Surrogate-model predictions for possibly hypothetical materials (not calculations).

ML-r2SCAN meta-GGA run on NaAu2 (#227) finished: shear sound velocity = 1.6 km s⁻¹
ML-r2SCAN meta-GGA run on Ta30In6Bi4B5O5 (#12) finished: shear sound velocity = 2.3 km s⁻¹